A fitted model's guesses for possibly hypothetical materials (not calculations).

formula & space group & case & functional & remark & result \\
\hline
ordered Ba$_{1.5}$Sr$_{0.5}$Mg$_{3}$O$_{5}$ & R-3c & point defect $\mathrm{Va_{Sr}}$, Δμ at the growth limit of lowest defect ΔH$_{f}$ & ML-r2SCAN with HSE06 band edges & further charges may be stable & formation energy with Fermi level in mid gap 0.41 eV \\
Gd$_{6}$Al$_{2}$GeS$_{14}$ & P3 & point defect $\mathrm{Zn_{Al}}$, Δμ at the growth limit of lowest defect ΔH$_{f}$ & ML-r2SCAN with HSE06 band edges & further charges may be stable & formation energy with Fermi level in mid gap 0.28 eV \\
indium arsenide InAs & F-43m & point defect $\mathrm{Cr_{In}}$ & an ML model of the study of a defect (r2SCAN+rVV10, against HSE06's band edges) & further charges may be stable & defect's formation energy in mid-gap, under the growth that favours it 1.38 eV \\
dysprosium iron gallium sulfide Dy$_{3}$FeGaS$_{7}$ & P6$_{3}$ & point defect $\mathrm{U_{Dy}}$ & an ML model of the study of a defect (r2SCAN+rVV10, against HSE06's band edges) & further charges may be stable & defect's formation energy in mid-gap, under the growth that favours it 0.45 eV \\
CdLaCsSSe$_{2}$ & R3m & point defect $\mathrm{Ba_{Cs}}$, Δμ at the growth limit of lowest defect ΔH$_{f}$ & ML-r2SCAN+rVV10 with HSE06 band edges & further charges may be stable & formation energy with Fermi level in mid gap 0.23 eV \\
Sc$_{2}$Si$_{2}$O$_{7}$ & Fd-3m & point defect $\mathrm{H_{i}}$ & an ML model of the study of a defect (r2SCAN, against HSE06's band edges) & further charges may be stable & defect's formation energy in mid-gap, under the growth that favours it 1.81 eV \\
calcium aluminum sulfide CaAl$_{4}$S$_{7}$ & Pmn2$_{1}$ & point defect $\mathrm{Pt_{Ca}}$, Δμ at the growth limit of lowest defect ΔH$_{f}$ & ML-r2SCAN with HSE06 band edges & further charges may be stable & formation energy with Fermi level in mid gap 0.90 eV \\
CaZnOS & P63mc & N on S's site & an ML model of the study of a defect (r2SCAN, against HSE06's band edges, with one trapped carrier's self-interaction removed) & further charges may be stable & defect's formation energy in mid-gap, under the growth that favours it 2.07 eV \\
GeSb$_{2}$Br$_{2}$ & P-3m1 & point defect $\mathrm{H_{i}}$ & an ML model of the study of a defect (r2SCAN+rVV10, against HSE06's band edges) & further charges may be stable & defect's formation energy in mid-gap, under the growth that favours it 1.27 eV \\
Li$_{2}$HfSe$_{2}$S & Cmc2$_{1}$ & point defect $\mathrm{Va_{Li}}$, Δμ at the growth limit of lowest defect ΔH$_{f}$ & ML-r2SCAN+rVV10 with HSE06 band edges & further charges may be stable & formation energy with Fermi level in mid gap 0.46 eV \\
magnesium gallium sulfide MgGa$_{2}$S$_{4}$ & Fd-3m & point defect $\mathrm{Va_{Mg}}$, Δμ at the growth limit of lowest defect ΔH$_{f}$ & ML-r2SCAN with HSE06 band edges & further charges may be stable & formation energy with Fermi level in mid gap 1.42 eV \\
potassium selenide K$_{2}$Se$_{5}$ & P2$_{1}$2$_{1}$2$_{1}$ & point defect $\mathrm{Si_{K}}$, Δμ at the growth limit of lowest defect ΔH$_{f}$ & ML-r2SCAN+rVV10 with HSE06 band edges & further charges may be stable & formation energy with Fermi level in mid gap 2.16 eV \\